{"compound": "CaMn2AsN", "space_group": "Cmcm", "system": "at a temperature of 300 K", "method": "ML-r2SCAN meta-GGA", "isotopically pure lattice thermal conductivity [W/(m K)]": 7.7}
{"compound": "FePd3B", "space_group": "Pm-3m", "system": "Pd–B exchange defect, charge: 0", "method": "ML-r2SCAN meta-GGA", "formation energy of a pair of neighbouring anti-site defects [eV]": 1.67}